Rough figures, taken from calculations and perturbed at random

| formula | space group | case | method | remark | result |
|---|---|---|---|---|---|
| β-trisilicon tetranitride | P6$_3$/m, hexagonal | interstitial oxygen atom paired with a silicon vacancy (O$_{\mathrm{i}}$–V$_{\mathrm{Si}}$) | approximate HSE06 | v_Si–O_i(0) can rearrange into a lower defect; v_Si–O_i(-1) can rearrange into a lower defect; v_Si–O_i can rearrange into a lower defect | (0/-1) charge transition level above the VBM 1.59 eV |
| β-gallia | - | nitrogen-for-oxygen substitution paired with a beryllium-for-gallium substitution (NO–BeGa) | approximate HSE06 | Be_Ga–N_O(+2) has rearranged away from the named sites; the host may rearrange around Be_Ga–N_O(+2); Be_Ga–N_O(+1) is lower with its parts further apart | (+2/+1) charge transition level above the VBM 1.21 eV |
| diamond-cubic carbon | - | V$_{\mathrm{C}}$-mediated Ge$_{\mathrm{C}}$ diffusion, q = -2 | approximate r2SCAN | - | energy barrier for three-dimensional migration 8.64 eV |
| wurtzite beryllia | - | copper interstitial migration, q = +1 | approximate HSE06 | - | E$_m$ in the (0 0 1) plane 0.36 eV |
| hexagonal gallium(III) nitride | - | calcium-for-gallium substitution paired with a calcium-for-gallium substitution (CaGa–CaGa) | approximate HSE06 | - | binding energy for Ca$_{\mathrm{Ga}}$′ + Ca$_{\mathrm{Ga}}$′ ⇌ (Ca$_{\mathrm{Ga}}$–Ca$_{\mathrm{Ga}}$)′′ (energy cost of separating the pair) -0.37 eV |
| 4H-carborundum | - | carbon vacancy paired with a phosphorus-for-silicon substitution (VC–PSi) | approximate HSE06 | - | binding energy for P$_{\mathrm{Si}}^{•}$ + V$_{\mathrm{C}}$′ ⇌ (P$_{\mathrm{Si}}$–V$_{\mathrm{C}}$)$^{×}$ (energy cost of separating the pair) 1.64 eV |
| zincblende indium(III) phosphide | - | vanadium interstitial migration, q = +3, unpaired electrons: 2 | approximate r2SCAN | The program warned of excitonic_instability at the lowest form or on the highest hop, so an electronic state may not be the lowest | energy barrier for three-dimensional migration 1.56 eV |
| α-quartz silicon dioxide | - | carbon-for-oxygen substitution paired with a carbon-for-oxygen substitution (CO–CO) | approximate HSE06 | C_O–C_O(-2) has rearranged away from the named sites; C_O–C_O(-4) may not be converged | (-2/-4) charge transition level above the VBM 7.84 eV |